tetragonal MnGa(001)/TiO₂(112) (I4₁/amd) interface
functional: ML-r²SCAN+rVV10 with HSE06 band edges
remark: this method failed a lab check
n-type SBH: 0.20 eV

rhombohedral RbCu₃Al₄O₈ (space group R-3m, no. 166)
functional: ML-HSE06
estimated band gap E_g: 3.36 eV

tetragonal Be₂GeTe₄ (space group P-42c, no. 112)
functional: ML-r²SCAN+rVV10
ΔH_f: -0.25 eV/atom

rhombohedral In₈SnBi₆ (space group R-3, no. 148)
functional: ML-r²SCAN+rVV10
ΔH_f: 0.05 eV/atom

BaBi2B4O10 (space group P21/c), P on O's site
functional: ML-HSE06
remark: further charges may be stable
donor level (+/0) above E_v: 2.19 eV

In0.3125Ga0.6875As/In0.1875Al0.25Ga0.5625As0.875Sb0.125 on In0.25Ga0.75As(001)
functional: ML-HSE06+SOC
remark: this method failed a lab check
valence band discontinuity ΔE_v (positive if higher in In₀.₃₁₂₅Ga₀.₆₈₇₅As): -0.02 eV

ordered inverse spinel magnesium gallate (space group P4₁22, no. 91), O-site Cl
functional: ML-HSE06
remark: further charges may be stable
donor level (+/0) above E_v: 4.75 eV

orthorhombic SrSn₂S₄ (space group Pnma, no. 62)
functional: ML-r²SCAN+rVV10
estimated band gap E_g: 1.53 eV